Surrogate-model predictions for possibly hypothetical materials (not simulated directly):

Ba8NaZr8Pt3 [R-3] by ML-DFT-r2SCAN → elastic shear modulus 10.4 GPa
Hf₅Sn₃ intermetallic [P6₃/mcm], (112̄1) slab by ML-r2SCAN+rVV10 → work function φ 4.19 eV
GaPSb (Sb content 50%)–AlGaAs (Al content 6.25%) heterointerface grown on AlP(001) by ML-HSE06 with spin–orbit coupling (remark: this method failed a lab check) → VBO (GaP₀.₅Sb₀.₅ − Al₀.₀₆₂₅Ga₀.₉₃₇₅As) 0.51 eV
BaSr₂ScSb₂ (barium strontium scandium antimonide) [Ibam] by ML-r2SCAN+rVV10 → predicted energy gap 0.00 eV
boron disulfide (BS₂) [P2₁], P_S, in the growth regime where the defect forms most readily by ML-r2SCAN+rVV10 with HSE06 band edges (remark: further charges may be stable) → ΔHf (EF = E_VBM + Eg/2) 1.37 eV
ZrSiS–ZrS₂ monolayer interface by ML-r2SCAN+rVV10 with HSE06 band edges (remark: this method failed a lab check) → electron injection barrier 0.28 eV
glassy Hf₀.₈₃Zr₀.₀₉Mg₀.₀₈O₁.₀₆N₀.₅₇ by ML-r2SCAN with HSE06's shift (remark: a learned potential made the glass; this method failed a lab check) → predicted band gap energy by the Tauc method 3.51 eV
In₀.₀₆₂₅Ga₀.₉₃₇₅As₀.₁₂₅Sb₀.₈₇₅–ZnSeTe (Te content 18.75%) heterointerface grown on InP(001) by ML-HSE06 with spin–orbit coupling (remark: this method failed a lab check) → VBO (In₀.₀₆₂₅Ga₀.₉₃₇₅As₀.₁₂₅Sb₀.₈₇₅ − ZnSe₀.₈₁₂₅Te₀.₁₈₇₅) 1.34 eV
Bi(BF4)3 [P63/m] by ML-DFT-r2SCAN → predicted energy gap 6.77 eV
Y₅Ga₆ intermetallic [Cmmm] by ML-DFT-r2SCAN → ħω_p 2.83 eV
silicon pyrophosphate (SiP₂O₇) [P6₃/m], Clᵢ, in the growth regime where the defect forms most readily by ML-r2SCAN with HSE06 band edges (remark: further charges may be stable) → ΔHf (EF = E_VBM + Eg/2) 3.86 eV
PtS(001) [P4₂/mmc] with a HoMg(110) [Pm3̄m] overlayer, fit 2 by ML-r2SCAN+rVV10 (remark: this method failed a lab check) → work of separation 3.22 J/m^2